A fitted model's guesses for materials that may not exist

Crystal & Symmetry & Theory & VLT (10 nm film) [%] \\
\hline
SnMnPd2 & P1 & ML-r2SCAN & 29.1 \\
MgCo4P2 & R-3m & ML-r2SCAN & 27.0 \\
Ba4Sr2YMg3Ga2 & P-1 & ML-r2SCAN & 37.9 \\
SrLa3Pt & P21/m & ML-r2SCAN & 32.8 \\
CaY4Zr7Sc12Ir8 & Amm2 & ML-r2SCAN & 27.1 \\
BaSr7Cu7Sn2Te16 & P-31m & ML-r2SCAN+rVV10 & 54.8 \\
Ni3Si2CuAl3 & P-62m & ML-r2SCAN & 21.0 \\
P3ZnGe3 & Cmmm & ML-r2SCAN & 29.5 \\
Y6Mg5Ag2Ge3Ir2 & P4mm & ML-r2SCAN & 24.9 \\
Y2IrPdGa4 & Amm2 & ML-r2SCAN & 28.2 \\
Al9Ni3C2N & P3m1 & ML-r2SCAN & 33.6 \\
Li6Hf2Mg4Ta3Si14 & Cmce & ML-r2SCAN & 22.1 \\
CaZrPt4Si4 & P4/mmm & ML-r2SCAN & 31.7 \\
La4Rh & Ia-3 & ML-r2SCAN & 25.9 \\
SrMgGe3 & I-4m2 & ML-r2SCAN & 23.0 \\
Ho2Ni2In & Cmmm & ML-r2SCAN & 29.7 \\
NiRh2Zn3 & Cmmm & ML-r2SCAN & 26.0 \\
ZrV4Fe5 & P4/mmm & ML-r2SCAN & 23.4 \\
NdZnAl & P63/mmc & ML-r2SCAN & 37.3 \\
PdRe2Al6 & Immm & ML-r2SCAN & 29.5 \\
MgAs3Pt4Au3 & P63/mcm & ML-r2SCAN & 24.9 \\
Ca3Ag2Al4 & C2/m & ML-r2SCAN & 28.8 \\
Ba2CaAl3In6Ni3 & C2/m & ML-r2SCAN & 22.1 \\
BaMgZn & C2/m & ML-r2SCAN & 34.4 \\
Ca2Ga3PdSi4 & P-4m2 & ML-r2SCAN & 20.2 \\
Cl2Rh4InSn & Fddd & ML-r2SCAN & 26.8 \\
Ti3Zn12CuRh16 & F-43m & ML-r2SCAN & 19.0 \\
MgZnGa & Imm2 & ML-r2SCAN & 8.55 \\
Ba4Zn6Mo2PdRh & P21/c & ML-r2SCAN & 28.3 \\
LaYPt10 & Pmmm & ML-r2SCAN & 19.7 \\
Sr3In2Al2 & Immm & ML-r2SCAN & 35.6 \\
W2Zr5Ir2 & P-1 & ML-r2SCAN & 18.1 \\